Surrogate-model predictions

Crystal	Symmetry	Case	Method	Remark	0/-1 level, VBM-referenced [eV]
wurtzite AlN	P63mc	nearest-neighbour pair of one In atom in place of a host Al atom and the Li-on-Al substitution	ML-predicted HSE06	shallow levels aren't counted	1.13